Calculated results with some random noise added

Crystal; Space group; Case; Method; Remark; Result
hexagonal AlN; P6₃mc, No. 186; Feᵢ diffusion, wurtzite, neutral, unpaired electrons: 2; approximate r²SCAN; 2 of the search's elastic bands or relaxations gave no result, which could hide a lower path; migration energy in the (0 0 1) plane 1.62 eV
Al2O3; C2/m; Na migration by the interstitial mechanism, θ-phase, charge +1; approximate HSE06; -; migration energy barrier along the [0 1 0] direction 0.84 eV
SrTiO3; I4/mcm; Zn migration by the interstitial mechanism, tetragonal, charge +2; approximate r²SCAN; -; barrier to long-range migration in three dimensions 0.46 eV
SiC; F-43m; Hf migration by the interstitial mechanism, 3C, charge +4; approximate r²SCAN; -; barrier to long-range migration in three dimensions 2.58 eV
MoS2; P63/mmc; Be migration by the interstitial mechanism, bulk 2H, charge +2; approximate HSE06; -; migration energy in the (0 0 1) plane 0.72 eV
cubic Sc₂O₃; Ia-3, No. 206; V(Sc)-mediated Al(Sc) diffusion, bixbyite, -3 charge state; approximate HSE06; -; barrier to long-range migration in three dimensions 1.77 eV
monoclinic HfZrO₄; Pc, No. 7; Asᵢ diffusion, ordered ferroelectric, -1 charge state; approximate r²SCAN; -; migration energy barrier along the [0 0 1] direction 1.21 eV
cubic Ag; Fm-3m, No. 225; V(Ag)-mediated Mo(Ag) diffusion, fcc; approximate r²SCAN; -; barrier to long-range migration in three dimensions 0.76 eV
cubic CdTe; F-43m, No. 216; Liᵢ diffusion, zinc-blende, +1 charge state; approximate HSE06; -; barrier to long-range migration in three dimensions 0.73 eV
rhombohedral YOF; R-3m, No. 166; Sᵢ diffusion, rhombohedral, -2 charge state; approximate HSE06; In r2SCAN a form with the displaced host atom further from the guest, or the host further rearranged, lies up to 0.2 eV below the lowest compact form; migration energy in the (0 0 1) plane 1.2 eV
monoclinic Ga₂O₃; C2/m, No. 12; Znᵢ diffusion, β-phase, +2 charge state; approximate r²SCAN; -; migration energy barrier along the [0 1 0] direction 0.73 eV
tetragonal ZrSiO₄; I4₁/amd, No. 141; Kᵢ diffusion, zircon-type, +1 charge state; approximate r²SCAN; -; migration energy barrier along the [0 0 1] direction 0.11 eV
hexagonal ZnO; P6₃mc, No. 186; V(Zn)-mediated Na(Zn) diffusion, wurtzite, -3 charge state; approximate r²SCAN; The guest and the vacancy have formal charges of one sign, so they may repel, and be kept together only by the definition; migration energy in the (0 0 1) plane 1.29 eV
cubic CaF₂; Fm-3m, No. 225; Pdᵢ diffusion, fluorite-type, neutral; approximate r²SCAN; -; barrier to long-range migration in three dimensions 1.13 eV
trigonal La₂O₃; P-3m1, No. 164; Coᵢ diffusion, hexagonal, neutral, unpaired electrons: 1; approximate r²SCAN; -; migration energy in the (0 0 1) plane 0.61 eV